(B₂O₃)₀.₃₁₆(SiO₂)₀.₅₁₃(GeO₂)₀.₁₇₁ glass by ML-r2SCAN+rVV10 (remark: a learned potential made the glass) → mass per unit volume 2.25 g/cm³
(HfO₂)₀.₅₉₂(Al₂O₃)₀.₂₈₉(La₂O₃)₀.₁₂ glass by ML-r2SCAN+rVV10 (remark: a learned potential made the glass) → mass per unit volume 6.69 g/cm³
(Bi₂O₃)₀.₃₉₉(PbO)₀.₃₇₈(ZnO)₀.₂₂₄ glass by ML-r2SCAN+rVV10 (remark: a learned potential made the glass) → mass per unit volume 8.04 g/cm³
(Ga₂O₃)₀.₄₉₃(MgO)₀.₁₉₄(SnO₂)₀.₁₆₄(ZnO)₀.₁₄₉ glass by ML-r2SCAN+rVV10 (remark: a learned potential made the glass) → mass per unit volume 5.26 g/cm³
amorphous Sb89Mg11 oxide by ML-r2SCAN+rVV10 (remark: a learned potential made the glass) → mass per unit volume 5.58 g/cm³
(SiO₂)₀.₇₅₈(P₂O₅)₀.₁₁₂(Na₂O)₀.₁₀₆(Al₂O₃)₀.₀₂₅ glass by ML-r2SCAN+rVV10 (remark: a learned potential made the glass) → mass per unit volume 2.31 g/cm³
(SiO₂)₀.₆₈₅(TiO₂)₀.₂₁(B₂O₃)₀.₀₇₇(Al₂O₃)₀.₀₂₈ glass by ML-r2SCAN+rVV10 (remark: a learned potential made the glass) → mass per unit volume 2.39 g/cm³
amorphous Al77B23 oxynitride with 11% N by ML-r2SCAN+rVV10 (remark: a learned potential made the glass) → mass per unit volume 2.91 g/cm³